Surrogate-model predictions for real and hypothetical materials (not calculations):

ML-DD-RSH-CAM predicts that F on O's site in AgMgVO4 in Pnma (remark: further charges may be stable) has a transition level above valence band (+1/0) of 2.42 eV. ML-DD-RSH-CAM predicts that a vacancy on the oxygen sublattice (V_O) in SrYAlTiO6 in R3 (remark: further charges may be stable) has a transition level above valence band (+1/0) of 4.89 eV. ML-r2SCAN with HSE06 band edges gives vanadium incorporated on the magnesium sublattice in MgWO4 in I4_1/a (remark: further charges may be stable) a transition level above valence band (+1/0) of 3.58 eV. ML-r2SCAN with HSE06 band edges predicts that a native nitrogen interstitial (N_i) in Ca2TaN3 in C2/c (remark: further charges may be stable) has a transition level above valence band (+1/0) of 0.90 eV. ML-r2SCAN with HSE06 band edges predicts that a vacancy on the oxygen sublattice (V_O) in CeAgO2 in R-3m (remark: further charges may be stable) has a transition level above valence band (+1/0) of 1.21 eV. ML-DD-RSH-CAM predicts that an antimony antisite on the germanium site (Sb_Ge) in Ga4GeSb2Te in I-42m (remark: further charges may be stable) has a transition level above valence band (+1/0) of 0.93 eV. ML-r2SCAN with HSE06 band edges gives tin incorporated on the bismuth sublattice (Sn_Bi) in Bi2Al4O9 in Pbam (remark: further charges may be stable) a transition level above valence band (+1/0) of 1.50 eV. ML-HSE gives chlorine incorporated on the oxygen sublattice (Cl_O) in ordered Mg0.2Zn0.8O in P3m1 (remark: further charges may be stable) a transition level above valence band (+1/0) of 2.68 eV. ML-DD-RSH-CAM gives a dysprosium-for-silver substitution in RhAgO₂ in R-3m, #166 (remark: further charges may be stable; 4f levels left out) a transition level above valence band (+1/0) of 2.11 eV. ML-HSE predicts that a native nitrogen interstitial (N_i) in Li10N3I in P-6m2 (remark: further charges may be stable) has a transition level above valence band (+1/0) of 1.37 eV. ML-HSE predicts that a vacancy on the potassium sublattice (V_K) in KBaIrH6 in F-43m (remark: further charges may be stable) has a transition level above valence band (+1/0) of 0.81 eV. ML-HSE predicts that sulfur incorporated on the fluorine sublattice (S_F) in trigonal K2GeF6 (remark: further charges may be stable) has a transition level above valence band (+1/0) of 3.63 eV. ML-HSE gives a vacancy on the oxygen sublattice (V_O) in GdCu3O3 in P222_1 (remark: further charges may be stable) a transition level above valence band (+1/0) of 0.60 eV. ML-r2SCAN with HSE06 band edges predicts that Mo on V's site in LaV2O6(IO3) in Pbcm (remark: further charges may be stable) has a transition level above valence band (+1/0) of 2.98 eV. ML-DD-RSH-CAM predicts that a native oxygen interstitial (O_i) in ytterbium aluminium garnet (Yb3Al5O12) (remark: further charges may be stable) has a transition level above valence band (+1/0) of 2.22 eV. ML-HSE predicts that a phosphorus antisite on the silicon site (P_Si) in SiP in P-62c (remark: further charges may be stable) has a transition level above valence band (+1/0) of 1.29 eV.